A fitted model's guesses for materials that may not exist (not first-principles results).

1. Cs$_5$Nb$_2$S$_4$Cl$_9$ in Immm, No. 71, oxygen-for-chlorine substitution: ML-r2SCAN+rVV10 with HSE06 band edges (remark: further charges may be stable) (0/+1) CTL below the CBM 2.4 eV
2. SrC$_2$O$_2$As$_2$ in R3c, No. 161, arsenic vacancy: ML-HSE06 (remark: further charges may be stable) (0/+1) CTL below the CBM 2.2 eV
3. rocksalt CdO, magnesium-for-cadmium substitution: ML-HSE06 (remark: further charges may be stable) (0/+1) CTL below the CBM 0.8 eV
4. PbIn$_2$S$_4$ in C2/m, No. 12, manganese-for-lead substitution: ML-r2SCAN with HSE06 band edges (remark: further charges may be stable) (0/+1) CTL below the CBM 1.2 eV
5. InGaO$_3$ in R$\bar{3}$, No. 148, iron-for-gallium substitution: ML-DD-RSH-CAM (remark: further charges may be stable) (0/+1) CTL below the CBM 2.5 eV
6. BaGaSnH in P3m1, No. 156, copper-for-barium substitution: ML-r2SCAN with HSE06 band edges (remark: further charges may be stable) (0/+1) CTL below the CBM 0.7 eV
7. ferroelectric orthorhombic ZrO$_2$, iridium-for-zirconium substitution: ML-r2SCAN with HSE06 band edges (remark: further charges may be stable) (0/+1) CTL below the CBM 3.6 eV
8. ZnGa2Te4 in I-4, Te on Zn's site: ML-DD-RSH-CAM (remark: further charges may be stable) (0/+1) CTL below the CBM 1.4 eV